Surrogate-model predictions

formula	symmetry	case	method	migration barrier [eV]
ZrO2	P42/nmc	Al migration by the interstitial mechanism, tetragonal, charge +1	estimated DFT-r2SCAN	1.74
bixbyite scandia	-	$\mathrm{V_{Sc}}$-mediated $\mathrm{Lu_{Sc}}$ diffusion, q=-3	ML-predicted DFT-HSE06	2.97
rutile stannic oxide	-	lutetium diffusing interstitially, q=+3	estimated DFT-r2SCAN	1.11
rutile germania	-	gallium diffusing interstitially, q=+3	ML-predicted DFT-HSE06	0.28